Properties predicted by machine learning for known or invented materials (not first-principles results)

Formula, Method, Interface energy [J/m²]
Mo3S4 on CdZnTe2(110), ML-r2SCAN meta-GGA, 0.60